# Learned estimates of DFT results

* Pd3Cu2 [I4/mmm]: ML-r2SCAN resistivity–mean free path product along the worst axis 10.0 ×10⁻¹⁶ Ω m²
* NbOFCl2 [C2]: ML-r2SCAN+rVV10 shifted to the HSE06 gap long-wavelength refractive-index anisotropy 0.248
* CuP4O6Br10 [P-1]: ML-r2SCAN+rVV10 energy separation between the two lowest conduction bands 1.47 eV
* C6H10N8O8Zn3 [P2_1/c]: ML-r2SCAN + SOC spin splitting ΔEVB 0.00 meV
* Ba3Sr3Ga4Ge4Ir4 [P-3m1]: ML-r2SCAN reflectivity at the dip 35.0 %
* Ga4GeAs3 [P-3m1]: ML-r2SCAN absorption cross section per particle volume (C_abs/V) for a small sphere immersed in water, 700 to 1350 nm 2.62 μm²/μm³
* Y3ZnS [P2_1/m]: ML-r2SCAN+rVV10 N(EF) including spin-orbit coupling 0.534 per eV per atom
* HgCdSe2 [P-4m2]: ML-r2SCAN+rVV10 shifted to the HSE06 gap optical absorption edge at 10 μm⁻¹ (direct transitions only) 2.06 eV
* Ba3Sn2P4 [P21/c]: ML-HSE06 optical reflectivity at photon energies below Eg 0.242
* CaCoGe [I41md]: ML-r2SCAN largest local moment 1.59 Bohr magnetons
* C7H14Ag2N4S2 [P-1]: ML-r2SCAN+rVV10 me* (DOS) 3.6 m₀
* HfMoCo2Si2 [Pmc2_1]: ML-r2SCAN+rVV10 energy of the lowest non-ferromagnetic order relative to the ferromagnetic state -4 meV per magnetic atom
* Sc6GaTe3S2 [C2/m]: ML-r2SCAN absorption cross section per particle volume (C_abs/V) for a small sphere immersed in water, 400 to 700 nm 19.1 μm²/μm³
* Th5Ge3O [P6_3/mcm]: ML-r2SCAN colour parameter L* 76.2
* Nb4Pd2Zn5 [P2/m]: ML-r2SCAN plasmonic quality factor −ε1/ε2 at 633 nm 0.14
* BiZn2O2 [I4/mmm]: ML-r2SCAN Young's modulus 76 GPa